HfHg₂S₄ (I4/mmm, tetragonal), V_S⁰, sulfur chemical potential at its upper limit; ML-r²SCAN+rVV10; formation energy of the unrelaxed defect: 2.41 eV
InGaNi2O4 (R-3c), neutral O vacancy, O-rich; ML-r2SCAN meta-GGA; formation energy of the unrelaxed defect: 4.46 eV
VNb₃MnTi₂S₁₀ (P6₃22, hexagonal), v_S⁰, sulfur chemical potential at its upper limit; ML-r2SCAN meta-GGA; formation energy of the unrelaxed defect: 3.82 eV
WZrB₄ (Pbam, orthorhombic), V_B⁰, boron chemical potential at its upper limit; ML-r2SCAN meta-GGA; formation energy of the unrelaxed defect: 1.15 eV
Ni₆La (Pm-3m, cubic), V_Ni⁰, nickel chemical potential at its upper limit; ML-r2SCAN meta-GGA; formation energy of the unrelaxed defect: 0.96 eV
magnesium pyrovanadate (Mg₂V₂O₇) (P-1, triclinic), v_V⁰, vanadium chemical potential at its upper limit; ML-r2SCAN meta-GGA; formation energy of the unrelaxed defect: 17.1 eV
Ca5CrN5 (C2/m), neutral Ca vacancy, Ca-rich; ML-r²SCAN+rVV10; formation energy of the unrelaxed defect: 4.68 eV
A15 molybdenum, V_Mo⁰, molybdenum chemical potential at its upper limit; ML-r2SCAN meta-GGA; formation energy of the unrelaxed defect: 3.57 eV
La₂SeS₂ (Immm, orthorhombic), V_S⁰, sulfur chemical potential at its upper limit; ML-r2SCAN meta-GGA; formation energy of the unrelaxed defect: 4.97 eV
V6NiBe (Pm-3), neutral Be vacancy, Be-rich; ML-r2SCAN meta-GGA; formation energy of the unrelaxed defect: 2.90 eV
Fe21Cu8Ir3 (P4/mmm), neutral Fe vacancy, Fe-rich; ML-r2SCAN meta-GGA; formation energy of the unrelaxed defect: 1.41 eV
copper(II) metasilicate (CuSiO₃) (R-3, rhombohedral), V_Si⁰, silicon chemical potential at its upper limit; ML-r2SCAN meta-GGA; formation energy of the unrelaxed defect: 15.0 eV
Ag2MgAuF7 (Imma), neutral F vacancy, F-rich; ML-r2SCAN meta-GGA; formation energy of the unrelaxed defect: 3.41 eV
NbOs₄Hf₅ (P4/mmm, tetragonal), V_Nb⁰, niobium chemical potential at its upper limit; ML-r2SCAN meta-GGA; formation energy of the unrelaxed defect: 2.10 eV
Pd₃IrSc₄ (P4/mmm, tetragonal), V_Sc⁰, scandium chemical potential at its upper limit; ML-r2SCAN meta-GGA; formation energy of the unrelaxed defect: 2.96 eV
scandium(III) nitride (ScN) (P6₃mc, hexagonal), V_Sc⁰, scandium chemical potential at its upper limit; ML-r2SCAN meta-GGA; formation energy of the unrelaxed defect: 11.5 eV